Machine-learning estimates, not calculations

{"compound": "ε-GaSe (0001) on Cs2TeBr6 (111)", "method": "ML-r²SCAN+rVV10", "work of separation [J/m²]": 0.22}
{"compound": "Im-3m Ta(110) on P63/mmc Pm(0001)", "method": "ML-r²SCAN+rVV10", "work of separation [J/m²]": 3.04}
{"compound": "Ce (111)/VSi-terminated A15-structured V3Si (001) stack", "method": "ML-r²SCAN+rVV10", "remark": "this method has passed no lab check, and failed one on pairs that react", "work of separation [J/m²]": 3.2}
{"compound": "Ni (111) on FeSe2 (001)", "method": "ML-r²SCAN+rVV10", "remark": "this method failed a lab check: work of separation", "work of separation [J/m²]": 2.6}
{"compound": "HoAs (100) on tetragonal GeO2 (100)", "method": "ML-r²SCAN+rVV10", "remark": "this method failed a lab check: work of separation", "work of separation [J/m²]": 0.88}
{"compound": "Pt2Si3 (0001) on Zr2Si (001)", "method": "ML-r²SCAN+rVV10", "work of separation [J/m²]": 3.79}
{"compound": "TbZn (111) on MoC (11-20)", "method": "ML-r²SCAN+rVV10", "work of separation [J/m²]": 3.73}
{"compound": "Fm-3m Ir(100) on I41/amd BaCu2O2(100)", "method": "ML-r²SCAN+rVV10", "remark": "this method failed a lab check: work of separation", "work of separation [J/m²]": 1.98}
{"compound": "NaInS2 (10-14) on ZnSb (100)", "method": "ML-r²SCAN+rVV10", "work of separation [J/m²]": 0.3}
{"compound": "Fm-3m LuN(100) on Cmc21 Ca3Ti2O7(100)", "method": "ML-r²SCAN+rVV10", "work of separation [J/m²]": 0.97}
{"compound": "Sc5Ge3 (0001) on CoPt (101)", "method": "ML-r²SCAN+rVV10", "work of separation [J/m²]": 3.21}
{"compound": "WSe2 (0001) on Mg4Nb2O9 (0001)", "method": "ML-r²SCAN+rVV10", "work of separation [J/m²]": 0.43}
{"compound": "Ho (0001) on hexagonal La (0001)", "method": "ML-r²SCAN+rVV10", "work of separation [J/m²]": 2.05}
{"compound": "Ni3Se2 (01-12) on ThCl4 (101)", "method": "ML-r²SCAN+rVV10", "remark": "this method failed a lab check: work of separation", "work of separation [J/m²]": 0.32}
{"compound": "Th (111) on Ir (110)", "method": "ML-r²SCAN+rVV10", "work of separation [J/m²]": 5.44}
{"compound": "Pm-3n V3Sn(110) on Pm-3m Ni3Si(110)", "method": "ML-r²SCAN+rVV10", "work of separation [J/m²]": 6.24}